the PtTe2/WSi2N4 monolayer junction was studied in ML-r2SCAN+rVV10, where its energy per unit area to separate the interface into unrelaxed slabs equals 0.28 J/m².